The room-temperature ML-estimated electrical resistivity of Mn5O3 (I4/mcm) comes to 345 μΩ cm.